VCsO2Cl2 [Pnma, #62]
functional: ML-r2SCAN meta-GGA
remark: without LO-TO splitting
highest-frequency Γ mode without LO–TO splitting: 1032 cm^-1

MnSr2LiN2 [P42/mnm, #136]
functional: ML-r2SCAN meta-GGA
remark: without LO-TO splitting
highest-frequency Γ mode without LO–TO splitting: 667 cm^-1

Ag4TlHf4Rb3Se12 [P21/c, #14]
functional: ML-r2SCAN+rVV10
remark: without LO-TO splitting
highest-frequency Γ mode without LO–TO splitting: 224 cm^-1

In2ZnGeN4 [I-42m, #121]
functional: ML-r2SCAN meta-GGA
remark: without LO-TO splitting
highest-frequency Γ mode without LO–TO splitting: 691 cm^-1